Machine-learning estimates, not calculations

* diamond cubic Si [Fd-3m], Au on Si's site next to interstitial Co: ML-estimated HSE pair binding energy for neutral pair from neutral constituents (> 0 is attractive) 1.45 eV
* rock-salt MgO [Fm$\bar{3}$m, #225], diffusion of oxygen-site phosphorus via oxygen vacancies, singly negative: ML-r²SCAN migration barrier 5.03 eV
* monoclinic HfO2 [P21/c], Ba on Hf's site next to interstitial N: estimated HSE pair binding energy for Ba$_{Hf}$′′ + N$_{i}^{•}$ ⇌ (Ba$_{Hf}$-N$_{i}$)′ (> 0 is attractive) 1.45 eV
* 4H-SiC, tin–hydrogen defect pair (Sn$_{C}$–H$_{i}$): ML-estimated HSE pair binding energy for Sn$_{C}^{×}$ + H$_{i}$′ ⇌ (Sn$_{C}$-H$_{i}$)′ (> 0 is attractive) 0.28 eV
* ordered Hf$_{0.5}$Zr$_{0.5}$O$_2$ [Pc, #7], magnesium–magnesium defect pair (Mg$_{Hf}$–Mg$_{Zr}$), atomically ordered alloy: estimated HSE pair binding energy for Mg$_{Hf}^{•}$ + Mg$_{Zr}^{×}$ ⇌ (Mg$_{Hf}$-Mg$_{Zr}$)$^{•}$ (> 0 is attractive) 1.39 eV
* ZnGaInO$_4$ [P2/m, #10], indium–tin defect pair (In$_{O}$–Sn$_{In}$), atomically ordered alloy: estimated HSE pair binding energy for n-type limit, E$_F$ = E$_c$ (> 0 is attractive) 0.82 eV
* 2H-WS2 [P63/mmc], Sr on W's site next to Y on W's site: estimated HSE (remark: shallow levels aren't counted) transition level ε(1-/0) measured from the VBM 0.45 eV
* wurtzite AlN, boron–oxygen defect pair (B$_{Al}$–O$_{N}$): ML-HSE pair binding energy for E$_F$ = E$_v$ + E$_g$/2 (> 0 is attractive) 0.73 eV